Sc2Ni2Ge (space group C2/m, #12) | ML-DFT (r2SCAN) | estimated band gap 0.00 eV
In0.125Al0.875N/In0.1875Ga0.8125N on HgO(10−10) | ML-HSE06 + SOC (remark: this method failed a lab check) | electron barrier from the first layer into the second -0.91 eV
Zr13Bi3SbAs (space group P4/mbm, #127) | ML-DFT (r2SCAN) | estimated band gap 0.00 eV
a-(Hf0.71Zr0.15Si0.14)O2 | ML-r²SCAN with HSE06's shift (remark: a learned potential made the glass; this method failed a lab check) | estimated Tauc gap 5.46 eV
Sr2H3B5S11 (space group C2, #5) | ML-hybrid DFT (HSE06) | estimated band gap 3.70 eV
Ge4Co2O (space group Fd-3m, #227), (Co_Ge + Ge_Co) defect complex, charge: 0 | ML-DFT (r2SCAN) | energy to exchange two nearby atoms 2.17 eV
TlTiO3 (space group P-1, #2) | ML-hybrid DFT (HSE06) | estimated band gap 2.70 eV
amorphous Ni69Y26Si5 oxide | ML-r²SCAN+rVV10 (remark: a learned potential made the glass) | density 5.34 g/cm³
Sr2AlSbO6 (space group Fm-3m, #225), (Sr_Sb + Sb_Sr) defect complex, charge: 0 | ML-DFT (r2SCAN) | energy to exchange two nearby atoms 7.62 eV
Y5CS4(001) slab (space group I4/m, #87) | ML-DFT (r2SCAN) | surface energy 0.76 J/m²
ZrHf2O6 (space group Cmmm, #65) | ML-DFT (r2SCAN) | electronic permittivity by r2SCAN 4.42
Ir(001) on LiYF4(101) (scheelite structure) | ML-r²SCAN+rVV10 with HSE06 band edges | electron barrier 4.91 eV
Sr2MgBiSb (space group Cmc21), Sn on Bi's site | ML-DD-RSH-CAM (remark: further charges may be stable) | transition level above valence band (+1/0) 0.01 eV
amorphous Co85Zn7Hf8 | ML-DFT (r2SCAN) (remark: a learned potential made the glass) | density 9.69 g/cm³
elpasolite Cs2LiEuCl6 | ML-r²SCAN and r²SCAN+rVV10 | electronic permittivity 3.20
Na2Ta5C6 (space group R-3m), (01-12) surface | ML-DFT (r2SCAN) | work function 3.49 eV